Estimates for ideal, clean interfaces

{"formula": "Bi(0001) (R-3m)/CsCl(110) (Pm-3m)", "xc": "ML-estimated r²SCAN+rVV10", "remark": "this method failed a lab check: work of separation", "interface separation energy [J/m²]": 0.24}
{"formula": "TaSi2(0001) (P6_422)/CdSe(0001)A (P6_3mc)", "xc": "ML-estimated r²SCAN+rVV10", "remark": "this method failed a lab check: work of separation", "interface separation energy [J/m²]": 1.22}
{"formula": "RuB2(100) (Pmmn)/Mo(111) (Im-3m)", "xc": "ML-estimated r²SCAN+rVV10", "interface separation energy [J/m²]": 4.82}
{"formula": "PaIr3(111) (Pm-3m)/ScAl3N4(010) (Cm) [wurtzite (11-20)]", "xc": "ML-estimated r²SCAN+rVV10", "remark": "this method failed a lab check: work of separation", "interface separation energy [J/m²]": 2.51}
{"formula": "Zr2Ni(110) (I4/mcm)/Fe4N(111) (Pm-3m)", "xc": "ML-estimated r²SCAN+rVV10", "interface separation energy [J/m²]": 4.69}
{"formula": "FePt(001) (P4/mmm)/Po(100) (Pm-3m)", "xc": "ML-estimated r²SCAN+rVV10", "interface separation energy [J/m²]": 2.5}
{"formula": "Fm-3m Cu(111) on Fm-3m HgPo(110)", "xc": "ML-estimated r²SCAN+rVV10", "interface separation energy [J/m²]": 1.85}
{"formula": "CuAu(110) (P4/mmm)/WTe2(001) (Pmn2_1)", "xc": "ML-estimated r²SCAN+rVV10", "interface separation energy [J/m²]": 0.96}
{"formula": "CuSe2(001) (Pnnm)/Hf3Si2(111) (P4/mbm)", "xc": "ML-estimated r²SCAN+rVV10", "interface separation energy [J/m²]": 3.77}
{"formula": "TiTe2(0001) (P-3m1)/ZnGeO3(0001) (R-3)", "xc": "ML-estimated r²SCAN+rVV10", "remark": "this method failed a lab check: work of separation", "interface separation energy [J/m²]": 0.41}
{"formula": "C2/m Nb6C5(11-1) on P4/mmm CuAu(101)", "xc": "ML-estimated r²SCAN+rVV10", "interface separation energy [J/m²]": 2.89}
{"formula": "CoGe2(110) (Cmce)/InAs(110) (F-43m)", "xc": "ML-estimated r²SCAN+rVV10", "remark": "this method failed a lab check: work of separation", "interface separation energy [J/m²]": 1.48}
{"formula": "PdTe(10-10) (P6_3/mmc)/SrTiO3(100) (Pm-3m)", "xc": "ML-estimated r²SCAN+rVV10", "remark": "this method failed a lab check: work of separation", "interface separation energy [J/m²]": 0.51}
{"formula": "Pd7Se2(100) (P2_1/c)/AlTi4N3(0001) (P6_3/mmc)", "xc": "ML-estimated r²SCAN+rVV10", "interface separation energy [J/m²]": 4.45}
{"formula": "SrO(100) (Fm-3m)/ZrO2(111) (Fm-3m)", "xc": "ML-estimated r²SCAN+rVV10", "interface separation energy [J/m²]": 0.48}
{"formula": "Nb(110) (Im-3m)/PtTe(0001) (R-3m)", "xc": "ML-estimated r²SCAN+rVV10", "interface separation energy [J/m²]": 2.3}